ML-DFT-r2SCAN predicts that Sc4Ti8Al6C3N3 [P-3c1] has an estimated band gap of 0.00 eV.
ML-DFT-r2SCAN predicts that monoclinic Pu2At2F3 [C2/m] has an estimated band gap of 0.00 eV.
ML-DFT-r2SCAN gives Y2Al2FeCu3 [P4/m] an estimated band gap of 0.00 eV.
ML-r2SCAN+rVV10 gives monoclinic CuIn31Ge6N40 [C2] an estimated band gap of 0.07 eV.
ML-DFT-r2SCAN gives triclinic Cr2Sr2BaS6 [P-1] an estimated band gap of 1.17 eV.
ML-DFT-r2SCAN gives orthorhombic SnLiCoMn [Pmmn] an estimated band gap of 0.00 eV.
ML-r2SCAN+rVV10 gives trigonal FeMnTaHfO6 [P-3] an estimated band gap of 0.90 eV.
ML-DFT-r2SCAN predicts that monoclinic In2Li2GeS6 [Cc] has an estimated band gap of 2.56 eV.
ML-DFT-r2SCAN gives triclinic TaAl2O5 [P-1] an estimated band gap of 0.98 eV.
ML-DFT-r2SCAN gives tetragonal GaIn4Zr2 [P4/mbm] an estimated band gap of 0.00 eV.
ML-DFT-r2SCAN gives Ca2SbBiO8 [C2/c] an estimated band gap of 1.65 eV.
ML-DFT-r2SCAN gives orthorhombic Cd2SeS [Pna2_1] an estimated band gap of 1.35 eV.
ML-DFT-r2SCAN predicts that NaMg2GaTe4 [I-42m] has an estimated band gap of 2.25 eV.
ML-r2SCAN+rVV10 gives triclinic Cr2Hf3O22P4 [P-1] an estimated band gap of 2.39 eV.
ML-r2SCAN+U gives triclinic Mn4La2Sr2O11 [P-1] an estimated band gap of 0.42 eV.
ML-DFT-r2SCAN gives Nd2TiO5 [Cmc21] (remark: 4f levels left out) an estimated band gap of 3.92 eV.
ML-DFT-r2SCAN gives LaMg3Mn4Si4 [P4mm] an estimated band gap of 0.00 eV.
ML-r2SCAN+U gives monoclinic Bi3Pt5Zn2Sr6O24 [P2] an estimated band gap of 0.00 eV.
ML-DFT-r2SCAN gives monoclinic GaBi4 [C2/m] an estimated band gap of 0.00 eV.
ML-r2SCAN+rVV10 predicts that orthorhombic Hf3Nd2O8Cl2 [Pbcn] (remark: 4f levels left out) has an estimated band gap of 5.18 eV.
ML-r2SCAN+rVV10 predicts that tetragonal Ti2MgBaN4 [P4/nmm] has an estimated band gap of 1.10 eV.
ML-DFT-r2SCAN gives monoclinic Zn3Al2Mg3Na2Te10 [C2] an estimated band gap of 2.31 eV.
ML-DFT-r2SCAN gives Sc2Mn3V8Fe4Ni2 [P4/mmm] an estimated band gap of 0.00 eV.
ML-DFT-r2SCAN gives CaPb3Te4 [Pm-3m] an estimated band gap of 1.12 eV.